{"formula": "In(101) deposited on InTaO4(010)", "xc": "ML-r2SCAN+rVV10", "remark": "this method failed a lab check", "reversible work per unit area to separate the interface into two free surfaces [J/m²]": 0.8}
{"formula": "TiSb2(110)/PtSi(011) interface", "xc": "ML-r2SCAN+rVV10", "remark": "this method failed a lab check", "work per unit area to separate the interface into two free surfaces [J/m²]": 2.0}
{"formula": "TeIrRuSe", "sg": "P4/mmm", "case": "Ru_Te + Te_Ru antisite pair, charge: 0", "xc": "ML-DFT-r2SCAN", "total energy change on exchanging the positions of two nearby atoms [eV]": 3.1}
{"formula": "a-Si0.9Ge0.1O2 deposited on GaN", "xc": "ML-r2SCAN with hybrid band edges", "remark": "a learned potential made the glass; this method failed a lab check", "conduction band discontinuity ΔEc (positive if higher in Si0.9Ge0.1O2) [eV]": 3.4}
{"formula": "NbPd on amorphous ZrO2", "xc": "ML-DFT-r2SCAN", "remark": "a learned potential made the glass", "unrelaxed Wad [J/m²]": 2.5}
{"formula": "TlH5C9N6", "sg": "P-3", "xc": "ML-r2SCAN+rVV10", "predicted E_gap [eV]": 4.0}
{"formula": "amorphous 48.1Al2O3-45SiO2-7La2O3 (mol%)", "xc": "an ML model of a learned potential", "density (d) [g cm⁻³]": 3.1}
{"formula": "Sc2Zn2Sn intermetallic", "sg": "P4/mbm", "case": "(210) facet", "xc": "ML-BEEF-vdW, on RPBE's structures", "adsorption energy ΔE_ads of OH calculated with the BEEF-vdW functional [eV]": -2.0}
{"formula": "CaMgGe3", "sg": "Pm-3n", "xc": "ML-DFT-r2SCAN", "formation energy per atom [eV atom⁻¹]": -0.2}
{"formula": "Fm-3m SrF2(110) on Fm-3m CaTe(100)", "xc": "ML-r2SCAN+rVV10 with HSE06 band edges", "valence band discontinuity ΔEv (positive if higher in SrF2) [eV]": -6.1}
{"formula": "Zn5Te4S", "sg": "Imm2", "case": "Mg atom occupying a Zn lattice site (Mg_Zn)", "xc": "ML-DFT-HSE06", "remark": "further charges may be stable", "(-1/0) CTL above the VBM [eV]": 2.2}
{"formula": "amorphous As60S40", "xc": "an ML model of a learned potential", "density (d) [g cm⁻³]": 3.5}
{"formula": "Zn4Sn3WP16O48", "sg": "P1", "xc": "ML-DFT-r2SCAN", "K0 [GPa]": 31}
{"formula": "Sm3OsS7 (samarium osmium sulfide)", "sg": "Cmcm", "xc": "ML-DFT-r2SCAN", "remark": "4f levels left out", "predicted E_gap [eV]": 0.4}
{"formula": "Fe2SiNi4Sb4", "sg": "I-42m", "xc": "ML-DFT-r2SCAN", "remark": "without LO-TO splitting", "highest optical phonon frequency at Γ [1/cm]": 332}
{"formula": "Sr3Ge (strontium germanide)", "sg": "P6_3/mmc", "case": "(10-10) facet", "xc": "ML-DFT-r2SCAN", "workfunction [eV]": 2.4}
{"formula": "Pb2Mn3O8 (lead manganese oxide)", "sg": "R-3m", "xc": "ML-DFT-HSE06", "electronic dielectric constant": 5.8}
{"formula": "OsIrSiP7(100) slab", "sg": "P2_1", "xc": "ML-DFT-r2SCAN", "γ_surf [J/m²]": 1.4}
{"formula": "Ba7SrPb12O32 (barium strontium lead oxide)", "sg": "C2/m", "xc": "ML-r2SCANh", "electronic dielectric constant": 4.2}
{"formula": "HfPO4", "sg": "Cmcm", "xc": "ML-r2SCAN+U, with HSE06's ε∞", "ε(0)": 11}
{"formula": "SrSe", "sg": "P-3m1", "xc": "ML-DFT-HSE06", "electronic dielectric constant": 4.7}
{"formula": "CsLiBr2 (cesium lithium bromide)", "sg": "Cmcm", "xc": "ML-DFT-HSE06", "electronic dielectric constant": 2.7}
{"formula": "CoAl(110) on TiO2(110) (rutile structure)", "xc": "ML-r2SCAN+rVV10 with HSE06 band edges", "n-type Schottky barrier height [eV]": 0.4}
{"formula": "hexagonal CdS(10-10)/NiF2(101) heterostructure", "xc": "ML-r2SCAN+rVV10 with HSE06 band edges", "valence band discontinuity ΔEv (positive if higher in CdS) [eV]": 1.7}
{"formula": "Ba2AsPbO", "sg": "P-3m1", "xc": "ML-r2SCAN+rVV10", "remark": "without LO-TO splitting", "highest optical phonon frequency at Γ [1/cm]": 375}
{"formula": "CaYNb2O3N3(010) slab", "sg": "Pm", "xc": "ML-DFT-r2SCAN", "ionisation energy [eV]": 4.7}
{"formula": "YCoIn2", "sg": "Pmmn", "case": "(101) surface", "xc": "ML-DFT-r2SCAN", "γ_surf [J/m²]": 1.0}
{"formula": "amorphous Te30Ga12S58", "xc": "ML-r2SCAN+D3", "remark": "a learned potential made the glass", "predicted energy gap excluding band tails [eV]": 1.1}
{"formula": "ScMgPdZn intermetallic", "sg": "P1", "xc": "ML-DFT-r2SCAN", "K0 [GPa]": 86}
{"formula": "Ge3TeSe2", "sg": "Cm", "xc": "ML-r2SCAN+rVV10", "predicted E_gap [eV]": 0.3}
{"formula": "hexagonal MoS2(0001) contacted by Ti2AlN(0001)", "xc": "ML-r2SCAN+rVV10 with HSE06 band edges", "remark": "this method failed a lab check", "n-type Schottky barrier height [eV]": 0.7}
{"formula": "Mn2CoIr intermetallic", "sg": "P4/mmm", "case": "(110) facet", "xc": "ML-DFT-r2SCAN", "γ_surf [J/m²]": 2.5}